# Estimates from a network trained on simulations for real and hypothetical materials (not simulated directly)

| Formula | Symmetry | Case | Theory | Remark | Result |
|---|---|---|---|---|---|
| Te68Sb18Ge10In4 glass | - | - | ML-r²SCAN with HSE06's shift | a learned potential made the glass; this method failed a lab check | predicted Tauc gap 0.6 eV |
| fcc Au | - | dilute solid solution of calcium | ML-r2SCAN | - | heat of solution from its element -2.1 eV |
| Mg1 O3 Si1 | R-3 | scandium at the silicon position | ML-HSE06 | further charges may be stable | transition level above valence band (0/-1) 1.1 eV |
| Br5 K2 Na1 Sr1 | Cmc2_1 | - | ML-r²SCAN+rVV10 | - | electron effective mass 0.4 electron masses |